{"compound": "WNa3O3F3", "space_group": "#146", "method": "ML-r2SCAN", "mean LO phonon frequency ω_LO [meV]": 51.3}
{"compound": "CuInO2(11-20) on a Si(110) substrate", "method": "ML-r2SCAN+rVV10", "potential step due to the interface dipole [eV]": -1.19}
{"compound": "V3NaAs4", "space_group": "#164", "method": "ML-r2SCAN", "square root of the mean-square Fermi velocity [×10⁵ m/s]": 2.27}
{"compound": "Mn4Co2SrO12", "space_group": "#2", "method": "ML-r2SCAN+U+rVV10", "θ_CW [K]": 33}